Output of a DFT surrogate for known or invented materials (not calculations).

Calculations on Ba$_2$SnTeSe$_5$ in Cm, No. 8 with ML-r²SCAN+rVV10 yield a formation energy of -1.21 eV/atom.
With ML-r2SCAN, we obtain for praseodymium ruthenate in Cmc2$_1$, No. 36 a shear modulus of 71 GPa.
Calculations on Ca$_6$Al$_2$Zn$_{12}$Ag$_{15}$As$_3$ in P1, No. 1 with ML-r2SCAN yield a plasma frequency of 3.44 eV.
With ML-r²SCAN on a learned potential's paths, we obtain for Li vacancy hopping in lithium orthoniobate in C2/c, No. 15 (ion charge: 1, path: the easiest) a migration barrier of 0.53 eV.
With ML-r²SCAN+rVV10, we obtain for Mg(0001) (P6$_3$/mmc) deposited on Ru$_2$B$_3$(10$\bar{1}$0) (P6$_3$/mmc) (remark: this method failed a lab check) a work of separation of 2.78 J/m².
Calculations on the Nb$_3$B$_4$(001) (Immm)/La$_2$TiO$_5$(001) (Pnma) interface with ML-r²SCAN+rVV10 with HSE06 band edges (remark: this method failed a lab check) yield an electron barrier of 0.88 eV.
Calculations on Na2ZrTe3 in P21/c with ML-r2SCAN yield an electronic permittivity by r2SCAN of 10.6.
With ML-r2SCAN, we obtain for CuH$_3$IO$_6$·H$_2$O in P2$_1$2$_1$2$_1$, No. 19 a shear modulus of 24.6 GPa.
With ML-r2SCAN, we obtain for amorphous SiO$_2$/HfO$_2$ with a mixed-oxide dipole layer (75% Cs, 25% Ag) (remark: a learned potential made the glass; this method failed a lab check; the HfO2 is largely crystalline) a threshold shift of -2.022 V.
With ML-r²SCAN with HSE06 band edges, we obtain for the Zn$_{\mathrm{Mg}}$ defect in Sr$_6$MgHf(BO$_3$)$_6$ in Pccm, No. 49 (in the growth that favours it most) (remark: further charges may be stable) a formation energy with Fermi level in mid gap of 0.21 eV.
Calculations on the (0001) surface of KEu2F8 in P3 with ML-r2SCAN yield a surface energy of 0.35 J/m2.
Calculations on glassy (ZnO)$_{0.471}$(Al$_2$O$_3$)$_{0.149}$(SnO$_2$)$_{0.207}$(WO$_3$)$_{0.172}$ with ML-r²SCAN with HSE06's shift (remark: a learned potential made the glass; this method failed a lab check) yield a predicted Tauc gap of 3.80 eV.
Calculations on TaN on InGaP2(110) with ML-r2SCAN yield an interface energy of -0.25 J/m².
With ML-HSE06, we obtain for BaAg$_2$SiO$_4$ in I222, No. 23 an electronic permittivity of 3.73.
Calculations on YV$_3$NiMo$_2$O$_{13}$ in P2/c, No. 13 with ML-r²SCAN+U yield a hole mass of 6.2 m_e.
Calculations on bilayer Ca(OH)2 with ML-r²SCAN+rVV10 (remark: this method failed a lab check) yield a work of separation of 0.461 J/m².
Calculations on Pm-3m YPd3(110) on C2/c Ta2O5(100) with ML-r²SCAN+rVV10 (remark: this method failed a lab check) yield a work of separation of 1.51 J/m².
Calculations on a Hf$_2$Ga contact to AlN(10$\bar{1}$0) with ML-r²SCAN with HSE06 band edges (remark: this method failed a lab check) yield an electron barrier of 2.40 eV.
With ML-r²SCAN+rVV10 with HSE06 band edges, we obtain for a film of BN(0001) (P6$_3$/mmc) on Ge$_2$ON$_2$(010) (Cmc2$_1$) a valence offset (film less substrate) of 1.10 eV.
Calculations on the (11-20) surface of HfGe2 in P6222 with ML-r2SCAN yield a surface energy of 1.42 J/m2.
Calculations on monoclinic CeLi2Se3O in Pm with ML-r2SCAN yield a predicted band gap of 0.20 eV.
Calculations on monoclinic barium orthotitanate with ML-r²SCAN and r²SCAN+rVV10 yield an electronic permittivity of 3.65.
Calculations on AgZn$_3$Pd(PO$_4$)$_3$(110) surface in C2/c, No. 15 with ML-r²SCAN+rVV10 yield an ionization potential of 5.58 eV.
With ML-r2SCAN, we obtain for LaIr$_4$Ge$_3$ in R$\bar{3}$m, No. 166 a plasma frequency of 4.12 eV.